Estimates, from a fitted model

# ML-estimated ionisation potential [eV]; ML-estimated temperature of fusion [K]; ML-estimated enthalpy of formation [eV/at.]; ML-estimated Young modulus [gigapascals]
Ba3ErCd6P7 is 4.23 1446 -0.80 80
NdSe₄Pb is 5.50 1230 -1.1 59
BaCSN (R3m) is 6.33 948 -1.1 28
SbP (antimony phosphide) is 4.89 916 -0.04 69
Sr₁.₉₄Eu₀.₀₆Si₅N₈ is 4.07 2094 -1.4 240
AlAs₀.₂P₀.₈ is 6.25 2234 -0.78 120
CH₆NSnCl₂.₁F₀.₉ is 7.04 401 -0.65 16
Al3AsS3 is 6.57 1554 -1.1 77
Rb₃P₂I₉ is 5.63 728 -0.8 16
RbCo2RhF6 is 5.51 1203 -2.2 90
AlCI₇ is 6.39 368 -0.12 10
PrTl3SeF4 is 5.50 952 -2.4 44
AlSb₀.₉₇As₀.₀₃ is 5.25 1275 -0.26 76
K₃Sb₂I₉ is 5.93 772 -0.9 16
BiP₄O₁₂ is 9.03 1017 -2.2 80
Te0.7Ge0.3 is 5.21 758 -0.11 32
Fe₄CaO₇ is 6.00 1722 -2.0 160
S₀.₈₉Se₀.₁₁ is 6.30 372 -0.02 17
LiScF₄ (lithium scandium tetrafluoride) is 10.28 1102 -3.9 100
Na₁.₈Ag₁.₂TeIS₄ is 5.66 730 -0.50 24
ZrH6CBr3N is 6.46 577 -0.74 19
Zn₂O is 5.93 1158 -1.0 67
PtBr₄ (platinum(IV) bromide) (Pbca, no. 61) is 7.15 486 -0.35 22
Ga₀.₁₇In₀.₈₃P is 5.74 1288 -0.38 90